Machine-learning estimates, not calculations

1. wurtzite ZnO, V_Zn vacancy beside an Y atom occupying a Zn site: surrogate HSE06 reaction energy gain for Y_Zn(+1) + v_Zn(0) → Y_Zn–v_Zn(+1) 0.54 eV
2. hexagonal La2O3, O at an interstitial site and a single Cu interstitial on neighbouring sites: estimated HSE06 binding energy of the pair in charge state -3 0.29 eV
3. C-type Sc2O3, extra Li atom between lattice sites with the K_Sc substitutional defect as its nearest neighbour: ML-predicted HSE06 binding energy evaluated at mid-gap 0.73 eV
4. hafnon (HfSiO4), substitutional Ag on the Hf sublattice next to Fe on the Hf site: ML-predicted HSE06 binding energy (positive if they attract) (between neutral defects) 0.65 eV
5. quartz-type GeO2, first-neighbour pair formed by one P atom in place of a host Ge atom and the Cl_O substitutional defect: estimated HSE06 binding energy (positive if they attract) (between neutral defects) 1.79 eV
6. monoclinic ZrO2, single O interstitial and the Fe-on-Zr substitution side by side: ML-estimated HSE06 binding energy (positive if they attract) (Fermi level at mid-gap) 0.02 eV
7. wurtzite GaN [P63mc], one Y atom in place of a host Ga atom as a nearest neighbour of one In atom in place of a host Ga atom: estimated HSE06 binding energy (positive if they attract) (between neutral defects) -0.05 eV
8. rock-salt MgO, 1NN complex of the F_O substitutional defect with the P_Mg substitutional defect: estimated HSE06 binding energy (attraction positive) for F_O(+1) + P_Mg(-2) + e⁻ → F_O–P_Mg(-2) 1.92 eV
9. diamond, extra N atom between lattice sites immediately neighbouring an extra C atom between lattice sites: estimated HSE06 binding energy when E_F lies at mid-gap 4.86 eV
10. β-Si3N4 [P63/m], complex of the Fe_i defect and a single Ca atom replacing Si at nearest-neighbour separation: estimated HSE06 pair binding energy at total charge 0 2.28 eV
11. α-Al2O3, C on O's site next to interstitial Cu: ML-predicted HSE06 defect-pair binding energy for C_O(+4) + Cu_i(+3) → C_O–Cu_i(+7) -2.71 eV
12. monoclinic HfO2, Sc_Hf substitution paired with an extra, interstitial Fe atom: ML-predicted HSE06 fixed-charge binding energy (q = -2) 0.06 eV
13. cubic Y2O3 [Ia-3], single Mn interstitial paired with the As_Y substitutional defect at nearest-neighbour distance: surrogate HSE06 stabilization energy of the pair in As_Y(0) + Mn_i(+2) → As_Y–Mn_i(+2) 1.36 eV
14. zinc-blende InP, Cl interstitial in the first coordination shell of a single F interstitial: ML-estimated HSE06 neutral complex dissociation energy 1.53 eV
15. 3C-SiC [F-43m], complex of Al substituting for C and Ge substituting for Si: ML-HSE06 binding energy with the Fermi level at the valence band's top 0.23 eV
16. α-quartz SiO2, Li interstitial and Fe substituting for Si on neighbouring sites: surrogate HSE06 energy released by the reaction Fe_Si(-1) + Li_i(+1) → Fe_Si–Li_i(0) 1.31 eV